Estimates, from a fitted model

Columns: ML-estimated highest phonon frequency [cm⁻¹]; ML-estimated coefficient of thermal conductivity [W/(m K)]; ML-estimated ΔH_f [eV atom⁻¹]; ML-estimated Debye temperature [K]
ytterbium aluminum silicide (Yb₂Al₃Si₂): 384, 19.3, -0.51, 355
beryllium bismuth antimonide (Be₃Bi₁.₅Sb₀.₅): 523, 5.8, 0.07, 251
R3 Mg₃TeO₆: 760, 6.4, -2.47, 628
CsNaWO4: 932, 1.19, -2.32, 211
C6BrNCl4O2: 2009, 1.65, -0.18, 181
HgO₀.₄Te₀.₆: 407, 0.54, -0.31, 122
Li3CrGa3Co3O12: 797, 2.98, -1.97, 517
rubidium lithium europium chloride (Rb₂LiEuCl₆): 287, 1.07, -2.34, 189
TiSiSb: 361, 31.2, -0.54, 459
Mn₃Si₂O₆: 972, 3.07, -2.55, 524
Co₂Sb₂O₆.₄₄Pd₀.₅₆: 713, 3.06, -1.43, 404
gadolinium aluminum cobalt oxide (Gd₂AlCoO₆): 728, 3.97, -3.15, 524
MnO₀.₄₇Ge₀.₅₃: 441, 5.5, -0.88, 355
Sc3RhN4: 642, 11.4, -1.57, 636
sodium lithium thulium chloride (NaLi₂TmCl₆) (Fm3̄m): 317, 1.02, -2.31, 246
cesium tin fluoride (CsSn₂F₅): 457, 0.79, -2.53, 187
terbium manganese germanide (TbMnGe) (I4/mmm): 242, 3.27, -0.66, 311
titanium cobalt carbide (TiCoC₂): 913, 23.6, -0.41, 729
scandium carbide (ScC₆): 1586, 51, -0.06, 682
indium hydride (InH₃): 2179, 4.84, 0.33, 230
LiPSeC: 1452, 4.18, -0.12, 188
C2/m Ba2Pd0.51TeO6Fe0.49: 729, 2.26, -2.20, 350
Ba₂NaAgSn₉N₁₄: 742, 6.9, -0.20, 399
sodium lanthanum chromium oxide (NaLaCr₂O₈): 936, 2.53, -2.33, 341
ZnOsO3: 658, 4.99, -1.31, 420
Sr₂TlIN₂: 707, 1.47, -0.85, 200
P213 Cs3BiTe3: 149, 0.422, -0.95, 103
Zr₂NS: 489, 28.2, -1.87, 509
Cs₃V₂Au₉ intermetallic (P6₃/mmc): 208, 3.00, -0.19, 122
Rb4AgCBrO3: 1248, 0.65, -1.53, 164
NbTl(AsSe3)2: 313, 0.65, -0.43, 169
R3 Ni₂O₆ScTa: 778, 5.1, -2.56, 531